Estimates from a network trained on simulations:

compound & symmetry & system & method & remark & result \\
\hline
erbium dihydride deposited on aluminum arsenide (001) & - & - & ML-DFT-r2SCAN & - & interface energy per unit area 0.12 J/m^2 \\
Sr$_{0.69}$K$_{0.23}$Zn$_{0.08}$O$_{x}$ glass & - & - & ML-r²SCAN with HSE06's shift & a learned potential made the glass; this method failed a lab check & estimated optical band gap E$_{g}$ from the Tauc plot 3.29 eV \\
CaYScTe$_{4}$ & P2/m & - & ML-r²SCAN and r²SCAN+rVV10 & - & ε(0) 16.2 \\
Al$_{0.51}$Hf$_{0.26}$Fe$_{0.23}$ glass & - & - & ML-DFT-r2SCAN & a learned potential made the glass & mass per unit volume 7.61 g/cm3 \\
InGa3N4 & I-42m & (103) surface, from the bulk band edges & ML-DFT-HSE06 & - & ionization potential 6.09 eV \\
Si$_{0.57}$La$_{0.3}$Sr$_{0.13}$O$_{x}$ glass & - & - & an ML model of a learned potential & - & density (d) 3.95 g/cm3 \\
YZn$_{3}$/Si (110) & - & - & ML-DFT-r2SCAN & - & interface energy per unit area 0.59 J/m^2 \\
SrCu$_{2}$O$_{3}$ & Pmmn & - & ML-PBEsol+U & - & electronic part of the relative permittivity (ε$_{el}$) 6.36 \\
beta-SnB$_{4}$O$_{7}$ & - & - & ML-DFT-r2SCAN & without LO-TO splitting & highest optical phonon frequency at Γ 1268 cm^-1 \\
ZrZn$_{2}$/6H-SiC (0001) & - & - & ML-r²SCAN with HSE06 band edges & this method failed a lab check & electron barrier height 0.75 eV \\
CsSmHgTe$_{3}$ & Cmcm & - & ML-r²SCAN+rVV10 & - & effective mass (holes) 0.44 m₀ \\
Ni$_{3}$Pt$_{2}$Cu$_{2}$ & C2/m & - & ML-r²SCAN, quasi-harmonic to first order & - & direction-averaged linear expansion coefficient α$_{L}$(300 K) computed with the r2SCAN functional 11.9 ppm/°C \\
Ca2HgN2 & Cmc21 & - & ML-DFT-HSE06 & - & estimated electronic band gap 1.32 eV \\
rhombohedral LiRhO$_{2}$ (0001)/orthorhombic SiSe$_{2}$ (110) stack & - & - & ML-r²SCAN+rVV10 & this method failed a lab check & separation work 0.31 J/m^2 \\
crystalline NiW electrode on a-ZrO$_{2}$ & - & - & ML-DFT-r2SCAN & a learned potential made the glass & W$_{sep}$ (unrelaxed) 3.09 J/m^2 \\
MgCr2F12 & P-1 & (1-10) surface, from the bulk band edges & ML-DFT-HSE06 & - & ionization potential 10.67 eV \\